These calculated values have been blurred a little, so none is exact.

According to approximate HSE06 hybrid DFT, the transition level ε(2-/-) measured down from the CBM for the tantalum–carbon complex (Ta(Mo)–C(S)) in 2H-MoS₂ (No. 194) equals 0.4 eV.
We report the approximate HSE06 hybrid DFT transition level ε(-/0) measured down from the CBM for the beryllium–arsenic complex (Be(B)–As(B)) in cubic BAs as 0.11 eV.
In this work, the transition level ε(0/2+) measured down from the CBM for the sulfur–magnesium complex (S(O)–Mg(Si)) in α-quartz SiO₂ at the approximate HSE06 hybrid DFT level is about 5.78 eV.
When the hydrogen–phosphorus complex (Hᵢ–P(Si)) in α-quartz SiO₂ (remark: P_Si–H_i(+2) is lower with its parts further apart) is treated with approximate HSE06 hybrid DFT, the transition level ε(0/2+) measured down from the CBM is about 4.97 eV.
The approximate HSE06 hybrid DFT transition level ε(+/2+) measured down from the CBM for a complex of vanadium at the silicon position and arsenic at the silicon position in 4H-SiC is about 2.1 eV.
The approximate HSE06 hybrid DFT transition level ε(0/+) measured down from the CBM for the sodium–silver complex (Na(Zn)–Ag(Zn)) in zinc-blende ZnS (No. 216) (remark: the host may rearrange around Ag_Zn–Na_Zn(+1)) is 3.1 eV.
Our approximate HSE06 hybrid DFT estimate of the transition level ε(-/0) measured down from the CBM for the silicon–sulfur complex (Si(Ge)–S(Ge)) in Ge (remark: at or just beyond a band edge in HSE06) is -0.07 eV.
